Estimates for ideal, clean interfaces

| formula | functional | remark | work of separation [J/m^2] |
|---|---|---|---|
| cubic PrB₆(111)/hexagonal ZnO(0001)B interface | ML-predicted r2SCAN+rVV10 | this method failed a lab check: work of separation | 1.95 |
| hexagonal AuSn(0001)/trigonal Ti₆O(0001) interface | ML-predicted r2SCAN+rVV10 | - | 3.43 |
| trigonal Sm₂O₂S(0001)/rhombohedral KPrTe₂(101̄4) interface | ML-predicted r2SCAN+rVV10 | - | 0.6 |
| P21 Te2O5(100) on P-6m2 InSe(0001) | ML-predicted r2SCAN+rVV10 | - | 0.31 |
| body-centered cubic W(110)/hexagonal Ti(101̄0) interface | ML-predicted r2SCAN+rVV10 | - | 5.82 |
| hexagonal Ti₂GaC(0001)/cubic PdCu₃(111) interface | ML-predicted r2SCAN+rVV10 | - | 4.46 |
| face-centered cubic Al(111)/B2 NdCd(100) interface | ML-predicted r2SCAN+rVV10 | - | 2.23 |
| B32 LiGa(100)/fcc Cu(111) interface | ML-predicted r2SCAN+rVV10 | - | 2.25 |
| CsCl-type ErMg(110)/cubic Fe₄N(110) interface | ML-predicted r2SCAN+rVV10 | - | 3.58 |
| cubic ScNiSb(110)/cubic BaZrO₃(110) interface | ML-predicted r2SCAN+rVV10 | - | 1.97 |
| Pm-3m LaPd3(111) on Fm-3m CeO2(111) | ML-predicted r2SCAN+rVV10 | this method failed a lab check: work of separation | 1.31 |
| hexagonal Pd₂Ge(101̄0)/cubic SnTe(110) interface | ML-predicted r2SCAN+rVV10 | this method failed a lab check: work of separation | 1.49 |